Machine-learning estimates, not calculations

When C on O's site next to Ca on Si's site in ZrSiO4 (I41/amd) is calculated with surrogate HSE06, the binding energy (positive if they attract) (C_O(+1) + Ca_Si(-2) → C_O–Ca_Si(-1)) is 2.03 eV.

We ran estimated HSE06 on Ga at the Cu position adjacent to Mo at the Cu position in Cu2O (Pn-3m) (remark: shallow levels aren't counted) and found that its transition level above valence band (+2/+1) is 0.72 eV.

We ran ML-HSE06 on Cu at the Ti position adjacent to a vacancy on the Ti sublattice in rutile TiO2 (P42/mnm) (remark: shallow levels aren't counted) and found that its transition level below conduction band (-1/-5) is 2.2 eV.

When C at the Si position adjacent to vanadium at an interstitial site in zincblende SiGe (F-43m) (ordered alloy phase) is calculated with ML-predicted HSE06 (remark: shallow levels aren't counted), the transition level above valence band (+1/0) is 0.75 eV.

When Fe at the Al position adjacent to Mn at an interstitial site in α-Al2O3 (R-3c) is calculated with estimated HSE06, the binding energy (positive if they attract) (Fe_Al(0) + Mn_i(+1) → Fe_Al–Mn_i(+1)) is 1.2 eV.

We ran estimated HSE06 on Sc at the In position adjacent to W at the Ga position in InGaZnO4 (P2/m) (ordered alloy phase) (remark: shallow levels aren't counted) and found that its transition level above valence band (+3/+2) is 2.02 eV.

We ran ML-predicted HSE06 on C at an interstitial site adjacent to H at an interstitial site in bixbyite Sc2O3 (remark: shallow levels aren't counted) and found that its transition level below conduction band (0/-1) is 2.13 eV.

We ran ML-predicted HSE06 on Hf at the Al position adjacent to C at an interstitial site in AlN (remark: shallow levels aren't counted) and found that its transition level above valence band (+1/0) is 2.79 eV.

When the La–vacancy pair moving on the Zn sublattice in ZnO (1- charge state) is calculated with ML-HSE06, the migration barrier is 1.64 eV.

We ran ML-HSE06 on Ge at the Ga position adjacent to Ni at an interstitial site in beta-Ga2O3 and found that its binding energy (positive if they attract) (Fermi level at mid-gap) is -0.86 eV.

When As at the Si position adjacent to Sr at the Si position in α-quartz SiO2 (P3221) is calculated with ML-HSE06, the binding energy (positive if they attract) (between neutral defects) is 3.89 eV.

When Mo on Ge's site next to Si on Ge's site in rutile GeO2 (P42/mnm) is calculated with ML-estimated HSE06, the binding energy (positive if they attract) (Mo_Ge(+1) + Si_Ge(0) → Mo_Ge–Si_Ge(+1)) is 0.12 eV.